Q: What does ML-HSE06 with spin–orbit coupling give for the junction between AlSb0.625As0.375 and In0.125Ga0.875As0.5625Sb0.4375 grown on InP(001) (remark: this method failed a lab check)?
A: The valence band offset (first layer relative to the second layer) is -0.3 eV.

Task: estimate the ML-HSE06 with spin–orbit coupling result for the junction between Ge0.21875Si0.78125 and Ge0.40625Si0.59375 grown on Si(001) (remark: this method failed a lab check).
Answer: valence band offset (first layer relative to the second layer) -0.2 eV